{"formula": "HgAlPSe", "sg": "P-1", "xc": "ML-DFT-r2SCAN", "electronic permittivity by r2SCAN": 8.1}
{"formula": "monoclinic V₄Si₄Te₃O₉", "sg": "C2", "xc": "ML-HSE06, on the structure from r2SCAN+U", "electronic permittivity": 4.66}
{"formula": "Mg4TeSe2S", "sg": "I-42m", "xc": "ML-DFT-r2SCAN", "electronic permittivity": 4.40}
{"formula": "BiVO6", "sg": "P-421m", "xc": "ML-DFT-HSE06", "electronic permittivity": 4.44}